# Values estimated by a neural network for materials that may not exist (not first-principles results)

| Crystal | Symmetry | System | Theory | Remark | Result |
|---|---|---|---|---|---|
| trigonal Mg3Nb6O11 | #164 | O-site C (C_O) | ML-HSE06 | further charges may be stable | acceptor ionization energy (0/-) 0.67 eV |
| TiSi(001) (Pnma)/NdGaO3(001) (Pnma) junction | - | - | ML-r²SCAN+rVV10 | this method failed a lab check | work of separation per unit area 2.02 J/m² |
| tetragonal Sm2MoMn3Hf4 | #115 | (113)-oriented surface | ML-r2SCAN | - | surface formation energy 1.65 J/m² |
| Fm-3m Co2FeAl(100) on P21/m ZrS3(001) | - | - | ML-r²SCAN+rVV10 with HSE06 band edges | this method failed a lab check | n-type barrier height 0.17 eV |